{"compound": "K2NpPu2Se6", "space_group": "C2/m", "method": "ML-r²SCAN+rVV10 shifted to the HSE06 gap", "onset of direct absorption at 1 per μm [eV]": 1.85}
{"compound": "VGa2As5Se5", "space_group": "C2/c, #15", "system": "calculated at 300 K", "method": "ML-r²SCAN+rVV10", "heat capacity weighted anharmonic linewidth percent of frequency": 1.07}
{"compound": "Na3LiCa12Ta4O24", "space_group": "P21/c, #14", "system": "calculated at 300 K", "method": "ML-r²SCAN", "median lifetime (heat carriers) [ps]": 7.4}
{"compound": "La3ScGaNi3", "space_group": "R-3m, #166", "method": "ML-r²SCAN", "plasmonic quality −ε1/ε2 at 633 nm": 0.09}
{"compound": "BiRuGa5", "space_group": "Amm2, #38", "method": "ML-r²SCAN", "lowest plasmon [eV]": 14.9}
{"compound": "Na3TaSeS3", "space_group": "R3m, #160", "method": "ML-r²SCAN+rVV10", "vibrational free energy (50 K) [meV/atom]": 32.6}
{"compound": "N8H12Br2Se", "space_group": "C2/c, #15", "method": "ML-r²SCAN+rVV10 shifted to the HSE06 gap", "refractive index at 589 nm": 1.90}
{"compound": "Ca5B3N6", "space_group": "Im-3m, #229", "method": "ML-r²SCAN", "reflectance (550 nm) [%]": 8.6}